Predictions of a model fitted to DFT for possibly hypothetical materials (not calculations).

With ML-r²SCAN, we obtain for Rh2SmSn4 (No. 62) a maximum ρλ over the transport axes of 76 ×10⁻¹⁶ Ω m².